Estimated by a model fitted to DFT

ML-predicted r2SCAN+rVV10 gives a film of Pm-3m ZrRh3(100) on P6_3mc InN(10-10) (remark: this method failed a lab check: work of separation) a work of separation (WoS) of 2.96 J/m².

ML-predicted r2SCAN+rVV10 gives Fm-3m LaP(100) on P213 RuGe(100) a work of separation (WoS) of 1.84 J/m².

ML-predicted r2SCAN+rVV10 predicts that a film of Im-3m Cr(111) on P6_3/mmc Be(0001) has a work of separation (WoS) of 3.35 J/m².

ML-predicted r2SCAN+rVV10 predicts that a film of Fd-3m MgCu2(100) on P6/mmm TaB2(10-12) has a work of separation (WoS) of 3.4 J/m².

ML-predicted r2SCAN+rVV10 gives a film of P-62m TaN(10-10) on Pnnm FeP2(010) (remark: this method failed a lab check: work of separation) a work of separation (WoS) of 2.81 J/m².

ML-predicted r2SCAN+rVV10 gives a film of P6_3/mmc RhTe(10-10) on R-3c Zr3O(0001) a work of separation (WoS) of 3.24 J/m².

ML-predicted r2SCAN+rVV10 gives a film of Fd-3m LaNi2(110) on P6_3mc AlN(10-10) (remark: this method failed a lab check: work of separation) a work of separation (WoS) of 2.26 J/m².

ML-predicted r2SCAN+rVV10 predicts that a film of Pnma ZrGe(110) on Pnma LaCrO3(100) (remark: this method failed a lab check: work of separation) has a work of separation (WoS) of 2.36 J/m².

ML-predicted r2SCAN+rVV10 predicts that R-3 CaPtF6(01-12) on P-3m1 Ba5Ta4O15(0001) has a work of separation (WoS) of 0.47 J/m².

ML-predicted r2SCAN+rVV10 gives a film of Pm-3m Sc3InN(100) on P6_3/mmc MoS2(0001) (remark: this method failed a lab check: work of separation) a work of separation (WoS) of 1.51 J/m².

ML-predicted r2SCAN+rVV10 predicts that a film of Pm-3m SmRh(100) on I-42m Zr3GeO8(001) (remark: this method failed a lab check: work of separation) has a work of separation (WoS) of 2.96 J/m².

ML-predicted r2SCAN+rVV10 gives a film of I4/mmm VNi3(001) on P6_3/mmc V2AlC(0001) a work of separation (WoS) of 5.87 J/m².

ML-predicted r2SCAN+rVV10 predicts that the Ag(001)/NbC(110) interface (remark: this method has passed no lab check, and failed one on pairs that react) has an interfacial cleavage energy of 2.37 J/m².

ML-predicted r2SCAN+rVV10 predicts that a film of P6_3/mmc Tc(0001) on Fm-3m YN(100) (remark: this method failed a lab check: work of separation) has a work of separation (WoS) of 2.2 J/m².

ML-predicted r2SCAN+rVV10 predicts that I4/mcm TiSb2(101) on I-42d CuInSe2(103) (remark: this method failed a lab check: work of separation) has a work of separation (WoS) of 1.4 J/m².

ML-predicted r2SCAN+rVV10 predicts that a film of Pnma Ni2Si(100) on P2_1/c TaON(100) (remark: this method failed a lab check: work of separation) has a work of separation (WoS) of 1.44 J/m².